Estimates only: a machine-learned model predicted what each named method would give, and no value below is a calculation or measurement. Some random noise has been added.

Estimated HSE06 hybrid DFT | the complex formed by Br at the Te position and an interstitial vanadium atom in zinc-blende CdTe (F-43m) | binding energy E_b (neutral defects, positive = bound) | 0.3 eV
For the binding energy (positive = bound) for neutral pair from neutral constituents of the P<sub>Si</sub>–Cd<sub>Si</sub> complex in zincblende Si<sub>0.5</sub>Ge<sub>0.5</sub> (F-43m, #216, alloy in an ordered configuration), estimated HSE06 hybrid DFT yields about 1.3 eV.
Using estimated r2SCAN+rVV10, we find that the film-substrate work of separation (including relaxation, with the impurity remaining on the surface where it is more stable) for Al (001) on Ti-terminated aluminium diboride-type TiB$_{2}$ (0001) with Cl at 10.5 atoms per nm² between them (remark: this method has passed no lab check, and failed one on pairs that react) is 0.29 J/m².
As for Al$_{3}$Sc (111)/B-terminated aluminium diboride-type VB$_{2}$ (0001) with O at a dose of 6.9e14 cm^-2 between film and substrate (remark: not checked against measurements), the interfacial work of separation (both surfaces relaxed, impurity retained by the one that binds it more strongly) with estimated r2SCAN meta-GGA comes out at 1.54 J/m².
Using estimated HSE06 hybrid DFT, we find that the pairing energy for neutral pair from neutral constituents (energy released on pairing) for the (Sc(Mo) + Br(S)) complex in molybdenite (MoS2) (P63/mmc) is about 1.7 eV.
For the segregation energy (minimum dopant energy over interface sites minus its energy within the semiconductor) for one Zn atom in an interstitial position at the boundary between Si (110) and a film of VGe$_{2}$ (remark: an idealized interface), the estimated r2SCAN meta-GGA value is -2.17 eV.
The short answer is that the estimated r2SCAN meta-GGA solute segregation energy (energy with the dopant at its preferred interface site less that with it in the semiconductor) for the Pd$_{5}$B$_{2}$ (relaxed from COD 1525620)/Si (100) interface with a single Cr interstitial (remark: an idealized interface) is about -1.6 eV.
The value we adopt for the estimated r2SCAN meta-GGA bulk-to-interface transfer energy (dopant energy at the best interface site minus that in the semiconductor) of Ag at an interstitial site at an interface site in the Hf$_{3}$Si$_{2}$ (U3Si2 type)/Si (111) stack (remark: an idealized interface) is about -1.91 eV.
We consider a single W interstitial held at the dopant-decorated vacancy MgV in silicon (Si) (remark: all defects neutral), for which the estimated HSE06 hybrid DFT stepwise interstitial binding energy is 2.67 eV.
Property: overall binding energy; system: the vacancy-dopant cluster Bi3TeV in Si (remark: all defects neutral); estimated HSE06 hybrid DFT value: 8.1 eV.
Estimated binding energy (positive if they attract) (between neutral defects) for a pair made of substitutional sulfur and substitutional fluorine in elemental silicon-I (estimated HSE06 hybrid DFT): 2.43 eV.
As for a cluster of two Se substituted next to a vacancy in Ge with interstitial Ag attached, the incremental binding energy (separate cluster and interstitial minus the combined complex, all neutral) with estimated HSE06 hybrid DFT comes out at 2.6 eV.
Evaluating the association energy for neutral pair from neutral constituents (positive = bound) for F on S's site next to Si on Mo's site in 2H-MoS2 (P63/mmc) with estimated HSE06 hybrid DFT gives about 2.0 eV.
If you need the pairing energy for neutral defects (positive = bound) for Ru$_\text{Ge}$–La$_\text{Si}$ in zincblende GeSi (F-43m, cubic, alloy in an ordered configuration), estimated HSE06 hybrid DFT gives about 2.2 eV.
With the estimated r2SCAN meta-GGA functional, the relaxed separation work for the Au (111)/lithium niobate-type LiTaO$_{3}$ (10$\bar{1}$0) boundary decorated with S at a coverage of 0.80 ML (remark: not checked against measurements) works out to about 0.1 J/m².
Modelling an extra Mo atom between lattice sites at the interface between Sr (fcc) and Si (110) (remark: an idealized interface) with estimated r2SCAN meta-GGA, one finds that the best-site segregation energy is -1.3 eV.
For Ga (010) on CrB-type TaB (111) with 6.8e14 H atoms per square centimetre between them (remark: this method has passed no lab check, and failed one on pairs that react), the film-substrate work of separation (including relaxation, with the impurity remaining on the surface where it is more stable) expected from estimated r2SCAN+rVV10 is 2.1 J/m².
Turning to a nitrogen-for-oxygen substitution complexed with fluorine at an interstitial site in hexagonal lanthanum oxide, the estimated HSE06 hybrid DFT complex binding energy for neutral defects (energy released on pairing) amounts to 0.5 eV.
